ML-r2SCAN predicts that a neutral C vacancy (V_C) in CCo3Mo (space group Pm-3m, no. 221) (under carbon-rich conditions) has an E_f of -0.47 eV.
ML-r2SCAN gives a (01-15)-oriented surface of O9Ra3Re2 (space group R-3m, no. 166) a work function φ of 3.00 eV.